These calculated values have been blurred a little, so none is exact

Compound; Space group; System; Method; Remark; Result
hafnon, HfSiO4; -; P-on-Si substitution and Ti substituting for Hf on neighbouring sites; approximate HSE06; -; complex binding energy, P_Si(-1) + Ti_Hf(-1) → P_Si–Ti_Hf(-2) -0.14 eV
diamond-cubic Ge; Fd-3m; Si at a site normally held by Ge and a single Bi atom replacing Ge side by side; approximate HSE06; -; energy lowering upon pairing, Bi_Ge(+1) + Si_Ge(0) → Bi_Ge–Si_Ge(+1) -0.06 eV
wurtzite GaN; -; complex of a Mg_Ga substitution and Mn in place of one Ga atom; approximate HSE06; -; fixed-charge binding energy (q = 0) 0.53 eV
monoclinic HfO2; -; 1NN complex of the W_Hf substitutional defect with Y at a site normally held by Hf; approximate HSE06; the host may rearrange around Y_Hf(+1); pair binding energy for a Fermi level at the host's own trapped hole's level -0.27 eV